# A fitted model's guesses for real and hypothetical materials (not simulated directly)

[ML-r2SCAN+rVV10] P₃Pb₂O₉F₃ in P2₁/m: predicted bandgap energy = 4.84 eV
[ML-HSE06 + SOC] In0.5Ga0.5As/Hg0.5Cd0.3125Mg0.1875Se on InP(110) (remark: this method failed a lab check): valence band offset (first layer relative to the second layer) = 0.43 eV
[ML-r2SCAN with HSE06 band edges] CaFe2O4-type strontium yttrate, praseodymium-on-yttrium substitution, in the growth limit that most favours this defect (remark: further charges may be stable): ΔHf (EF = E_VBM + Eg/2) = 0.24 eV
[ML-r2SCAN] MnBa₂O₄ in I4₁/acd: αV/3 at 300 K = 12.3 ppm/K
[ML-r2SCAN+rVV10] Fe₄N (111) (Pm-3m) on a ZnP₂ (001) (P4₃2₁2) substrate (remark: this method failed a lab check): work of separation = 2.16 J/m²
[ML-r2SCAN with HSE06 band edges] YP5 in P21/m, Se on P's site, in the growth that favours it most (remark: further charges may be stable): ΔHf (EF = E_VBM + Eg/2) = 1.01 eV
[ML-r2SCAN] glassy Fe–Co–Nb–B (70 at.% Fe, 12 at.% Co, 5 at.% Nb and 13 at.% B) (remark: a learned potential made the glass): density = 7.69 g/cm³
[ML-r2SCAN] Pt₅Ga₂Zn₅Ti₁₂ in Cmmm: incompressibility = 149 GPa
[ML-HSE06 + SOC] InₓGa₁₋ₓAs (x = 0.5)/In₀.₅Ga₀.₅As₀.₁₂₅P₀.₈₇₅, coherently strained to (001)-oriented GaAs (remark: this method failed a lab check): conduction band offset (second layer relative to the first layer) = 0.46 eV
[ML-r2SCAN+rVV10 with HSE06 band edges] Ta (110)–1L-HfSe₂ interface (remark: this method failed a lab check): φBn = 0.30 eV
[ML-r2SCAN+U+rVV10, with HSE06's ε∞] Sr2IrWO6 in Pbcn: static dielectric constant = 20.5
[ML-r2SCAN] AlNi₆Hf in P4/mmm, (211) surface plane: electron work function = 4.46 eV